Machine-learning estimates, not calculations

compound  space group  system  method  migration barrier [eV]
MgO  Fm-3m  Lu migration by the interstitial mechanism, rock-salt, charge +1  ML-HSE06  1.64
YF3  Pnma  Ca migration by the interstitial mechanism, orthorhombic, charge +2  surrogate r²SCAN  1.59
α-quartz silica  P3221  C hopping between interstitial positions, doubly negative  estimated r²SCAN  2.08
rhombohedral lithium tantalate  R3c  vacancy-mediated Br diffusion on the O sublattice, singly positive  ML-HSE06  3.53
bulk 2H-tungsten diselenide  P63/mmc  La hopping between interstitial positions, triply positive  ML-predicted r²SCAN  1.71
YOF  R-3m  Ru migration by the interstitial mechanism, rhombohedral, charge +4  estimated HSE06  2.35
4H-silicon carbide  P63mc  vacancy-mediated Mn diffusion on the Si sublattice, singly negative  estimated r²SCAN  4.17
wurtzite beryllium oxide  P63mc  vacancy-mediated I diffusion on the O sublattice, singly positive  ML-predicted HSE06  5.22